Surrogate-model predictions

compound; functional; remark; ideal work of separation [J m-2]
wurtzite-stannite Cu2HgSiS4(010) grown on monoclinic LuNbO4(22-1); surrogate r2SCAN+rVV10; -; 0.7
F-43m AlAs(110) on Fm-3m Ba2MgWO6(100); surrogate r2SCAN+rVV10; -; 1.08
trigonal NiTe2(0001) grown on trigonal MgBr2(0001); surrogate r2SCAN+rVV10; this method failed a lab check: work of separation; 0.25
RuAl(110)/Ta2Si(101) stack; surrogate r2SCAN+rVV10; this method has passed no lab check, and failed one on pairs that react; 4.49
Fm-3m Al(110) on P-31m Li2ZrF6(10-10); surrogate r2SCAN+rVV10; this method failed a lab check: work of separation; 0.21
hexagonal LiPd(0001) grown on tetragonal W2B(001); surrogate r2SCAN+rVV10; -; 4.3
P-3m1 CaCd2Sb2(0001) on R-3m BaSiF6(11-20); surrogate r2SCAN+rVV10; -; 0.29
Pm-3m LaPb3(110) on I4/mcm Nb5Si3(110); surrogate r2SCAN+rVV10; -; 2.49